# Learned estimates of DFT results for known or invented materials

ML-r²SCAN run on Cr2MnSnN in P4/mmm, no. 123 finished: D_calc = 7.09 g/cm^3
ML-r²SCAN run on AlIr2O6 in P-31m, no. 162 finished: F_vib including zero-point energy at 200 K = 70.2 meV per atom
ML-r²SCAN + spin-orbit coupling run on InPSe2S2 in P-1, no. 2 finished: spin-orbit-induced spin splitting in the valence band = 0.01 meV
ML-r²SCAN run on Ca2Ga2Sn3 in C2/m finished: energy of the lowest plasmon mode = 12.8 eV
ML-r²SCAN run on LiRh2Cu2 in R-3m, no. 166 finished: magnetic moment per atom = 0.001 μB per atom
ML-r²SCAN+rVV10 run on Ca3Ac3H3S4N2 in P2_1/m, no. 11 finished: DOS effective mass m_d* of the conduction band = 1.17 m_e
ML-r²SCAN run on YPd5P3 in Cmcm, no. 63 finished: interband ε_2 at 0.5 eV = 58
ML-r²SCAN run on Ti2Pt4GaAl in P-3m1, no. 164 finished: wavelength of the dip in reflectivity = 612 nm